ML estimates for materials that may not exist (not simulated directly):

With ML-r2SCAN with HSE06 band edges, we obtain for Zr_La in LaAlO3 (R-3c, rhombohedral) (remark: further charges may be stable) an E(0/−1) - E_VBM of 5.32 eV.
Calculations on the (10-1) La2NiPt surface (P2_1/m, monoclinic) with ML-RPBE yield a CO adsorption energy (RPBE) of -1.73 eV.
With ML-r²SCAN, we obtain for Ni2Pd6Te (I4/mmm, tetragonal) a modulus of elasticity in shear of 45.9 GPa.
With ML-HSE06 on a learned potential's paths, we obtain for diffusion of interstitial O in SiSnO4 (I-4m2, tetragonal) (path: the easiest) a barrier height for migration of 1.14 eV.